Approximate values from a learned model for known or invented materials (not first-principles results).

Within ML-r²SCAN, Y3RuAl3Sn2 (P-62m) is found to have an energy of formation of -0.75 eV/atom.
Within ML-LDA, PtAl2 (Pnnm) is found to have an energy of formation of -0.84 eV/atom.
Sr2AgAl4Si3 (P-4m2) was studied in ML-r²SCAN, where its energy of formation equals -0.28 eV/atom.
Cs5AsPS6F3 (Pm) was studied in ML-r²SCAN+rVV10, where its energy of formation equals -1.65 eV/atom.
Within ML-r²SCAN, Ta2Ti5P3O20F5 (C2/c) is found to have an energy of formation of -3.10 eV/atom.
Within ML-r²SCAN, Ta7Ti21W20 (R3m) is found to have an energy of formation of -0.04 eV/atom.
Y6Ho11NbO28 (C2) was studied in ML-r²SCAN+rVV10, where its energy of formation equals -3.92 eV/atom.
Fr2Ag(BF4)F2 (P4/nbm) was studied in ML-HSEsol, where its energy of formation equals -2.69 eV/atom.
Within ML-PBEsol, Ti2CoRh (Fm-3m) is found to have an energy of formation of -0.56 eV/atom.
Hf3Nb3CoC3 (Pm) was studied in ML-PBEsol, where its energy of formation equals -0.60 eV/atom.
Within ML-r²SCAN, Ba2GeZn6 (P-3m1) is found to have an energy of formation of -0.22 eV/atom.
TaSi5ReS22 (P1) was studied in ML-HSE06+D3, where its energy of formation equals -0.52 eV/atom.